Surrogate-model predictions

According to ML-predicted r2SCAN, Re_Ga bound to a nearest-neighbour Ga vacancy, q = -3 in GaP (F-43m) (zinc-blende) has a hopping barrier for long-range diffusion of 2.44 eV. At the ML-estimated HSE06 level, Ga interstitial [+1] in rhombohedral LiTaO3 shows a diffusion barrier of 1.22 eV. According to ML-estimated r2SCAN, the interstitial Cr atom in charge state -1 in SiGe, ordered as zinc blende (the real alloy is random) has a kinetic barrier to long-range diffusion of 0.71 eV. According to ML-estimated r2SCAN, interstitially diffusing Mo [+4] in ZrO2 (monoclinic) has a diffusion barrier of 2.25 eV. According to ML-predicted r2SCAN, Fe(Si) diffusing via V(Si) [+2] in SiC (3C) has a kinetic barrier to long-range diffusion of 6.09 eV. At the ML-estimated r2SCAN level, Ta_Zn bound to a nearest-neighbour Zn vacancy carrying total charge +1 in ZnSe (zinc-blende) shows a long-range migration barrier of 1.7 eV. At the ML-estimated HSE06 level, Hf(i) in the +1 charge state in GaAs (zinc-blende) shows a rate-limiting migration barrier of 2.02 eV. According to ML-r2SCAN, Mg on Ge moving with a neighbouring V_Ge with charge -1 in germanium has a hopping barrier for long-range diffusion of 1.14 eV. According to ML-predicted r2SCAN, K_B with a neighbouring V_B in the -1 charge state in BAs (F-43m) (zinc-blende) has an energy barrier for diffusion (excluding formation) of 3.44 eV. According to surrogate r2SCAN, the interstitial Cr atom, q = 0 in WS2 (bulk 2H) has an activation energy for migration of 1.05 eV. At the surrogate r2SCAN level, the Hf interstitial carrying total charge +2 in WSe2 (bulk 2H) shows a rate-limiting migration barrier of 1.88 eV. According to ML-estimated HSE06, vacancy-mediated Al diffusion in InP (F-43m) (zinc-blende, on In's site, paired with a vacancy of In, charge -3) has a migration barrier of 2.35 eV.